Estimates for ideal, clean interfaces

We ran estimated r2SCAN+rVV10 on Pt₂Si₃(0001)/Cu₃Al(100) and found that its work of separation (WoS) is 2.7 J m⁻².

We ran estimated r2SCAN+rVV10 on a film of Hf(0001) on wolframite-structured MgWO₄(010) (remark: this method failed a lab check: a work of adhesion's change between two substrates) and found that its interfacial cleavage energy is 2.3 J m⁻².

When YSi(111)/Th(111) is calculated with estimated r2SCAN+rVV10, the work of separation (WoS) is 2 J m⁻².

When Ir₂Si(001)/V₂AlC(10-10) is calculated with estimated r2SCAN+rVV10, the work of separation (WoS) is 2.9 J m⁻².

When Nb₂AlC(0001)/LiPd(0001) is calculated with estimated r2SCAN+rVV10, the work of separation (WoS) is 4.3 J m⁻².

We ran estimated r2SCAN+rVV10 on Li(110) on MgF2(110) (rutile structure) (remark: this method failed a lab check: a work of adhesion's change between two substrates) and found that its interfacial cleavage energy is 0.8 J m⁻².

When Ir₄Si₅(001)/Zr₅Te₄(100) is calculated with estimated r2SCAN+rVV10, the work of separation (WoS) is 1.4 J m⁻².

When LuMg(111)/cubic TaN(100) is calculated with estimated r2SCAN+rVV10, the work of separation (WoS) is 2.4 J m⁻².

We ran estimated r2SCAN+rVV10 on NbB(010)/tetragonal MoO₂(100) and found that its work of separation (WoS) is 3.3 J m⁻².

When PtSb(10-10)/Cu₃Sn(021) is calculated with estimated r2SCAN+rVV10, the work of separation (WoS) is 1.8 J m⁻².

When K₂SiF₆(111)/CaPtF₆(01-12) is calculated with estimated r2SCAN+rVV10, the work of separation (WoS) is 0.3 J m⁻².

We ran estimated r2SCAN+rVV10 on TiSi₂(010) [Cmcm]/RuAl₂(111) (remark: this method failed a lab check: work of separation) and found that its work of separation (WoS) is 2.7 J m⁻².

When a film of Cu(001) on SiO₂(100) (rutile type) is calculated with estimated r2SCAN+rVV10 (remark: this method failed a lab check: a work of adhesion's change between two substrates), the interfacial cleavage energy is 0.5 J m⁻².

When V₃Si(100)/KF(100) is calculated with estimated r2SCAN+rVV10 (remark: this method failed a lab check: work of separation), the work of separation (WoS) is 0.6 J m⁻².

We ran estimated r2SCAN+rVV10 on Ba₃SiO₅(112)/SiC(110) [F-43m] and found that its work of separation (WoS) is 0.9 J m⁻².

When F-43m CdSe(111)A on P42/mnm MnO2(100) is calculated with estimated r2SCAN+rVV10, the work of separation (WoS) is 0.7 J m⁻².

We ran estimated r2SCAN+rVV10 on a film of Pt(001) on wolframite-structured MgWO₄(010) (remark: this method failed a lab check: a work of adhesion's change between two substrates) and found that its interfacial cleavage energy is 0.8 J m⁻².

When Te(10-10)/RbErO₂(0001) is calculated with estimated r2SCAN+rVV10, the work of separation (WoS) is 0.4 J m⁻².

When CoB(001)/SiC(111)B [F-43m] is calculated with estimated r2SCAN+rVV10 (remark: this method failed a lab check: work of separation), the work of separation (WoS) is 4.5 J m⁻².

When PtSi(100)/Fe₃Al(111) is calculated with estimated r2SCAN+rVV10, the work of separation (WoS) is 4.4 J m⁻².

When ZrMo₂(100)/Ru₂Si(001) is calculated with estimated r2SCAN+rVV10, the work of separation (WoS) is 4.9 J m⁻².

We ran estimated r2SCAN+rVV10 on NiMnSb(110)/LaScO₃(100) (remark: this method failed a lab check: work of separation) and found that its work of separation (WoS) is 1.9 J m⁻².

When Ag₂O₃(110)/Cs₂Se₃(110) is calculated with estimated r2SCAN+rVV10, the work of separation (WoS) is 1.4 J m⁻².

When Bi₄Se₃(0001)/Bi₂O₂Te(101) is calculated with estimated r2SCAN+rVV10 (remark: this method failed a lab check: work of separation), the work of separation (WoS) is 0.4 J m⁻².

We ran estimated r2SCAN+rVV10 on Ta₂N(10-10)/CrB(021) and found that its work of separation (WoS) is 5.1 J m⁻².

We ran estimated r2SCAN+rVV10 on Zr₅Al₃C(0001)/Ag₂BaSnS₄(010) (remark: this method failed a lab check: work of separation) and found that its work of separation (WoS) is 2.2 J m⁻².

We ran estimated r2SCAN+rVV10 on TiC(100)/SrHCl(001) (remark: this method failed a lab check: work of separation) and found that its work of separation (WoS) is 0.3 J m⁻².

We ran estimated r2SCAN+rVV10 on hexagonal CdS(11-20)/Ca₄P₂O(001) and found that its work of separation (WoS) is 0.8 J m⁻².

We ran estimated r2SCAN+rVV10 on Pm-3m CoAl(100) on F-43m GaAs(100) (remark: this method failed a lab check: work of separation) and found that its work of separation (WoS) is 3.8 J m⁻².

When a film of V(110) on rhombohedral perovskite-structured LaAlO₃(10−14) is calculated with estimated r2SCAN+rVV10 (remark: this method failed a lab check: a work of adhesion's change between two substrates), the interfacial cleavage energy is 2.4 J m⁻².

We ran estimated r2SCAN+rVV10 on Pm-3m LuPd(110) on Im-3m Ta(110) and found that its work of separation (WoS) is 3.7 J m⁻².

When RuB₂(100)/YIr₂(111) is calculated with estimated r2SCAN+rVV10, the work of separation (WoS) is 4 J m⁻².